Rough figures, taken from calculations and perturbed at random

1. α-quartz SiO2 [P3221], C on O's site next to S on O's site: approximate HSE06 E_B (neutral) 0.49 eV
2. monoclinic HfO2 [P21/c], N on the O sublattice in the first coordination shell of La substituting for Hf: approximate HSE06 (remark: La_Hf–N_O(+2) has rearranged away from the named sites; the host may rearrange around La_Hf–N_O(+2); the host may rearrange around N_O(+3)) binding energy for La_Hf(-1) + N_O(+3) → La_Hf–N_O(+2) 1.48 eV
3. GaSb [F-43m], tin hopping via vacancies, zinc-blende, on Ga's site, paired with a vacancy of Ga, charge -2: approximate HSE06 activation energy for migration (in all three dimensions) 1.45 eV
4. monoclinic ZrO2 [P21/c], 1NN complex of the Ta-on-Zr substitution with an empty Zr lattice site: approximate HSE06 (remark: the host may rearrange around Ta_Zr–v_Zr(+1); the host may rearrange around v_Zr(0); v_Zr can rearrange into a lower defect) binding energy of the complex formed via Ta_Zr(+1) + v_Zr(0) → Ta_Zr–v_Zr(+1) 0.12 eV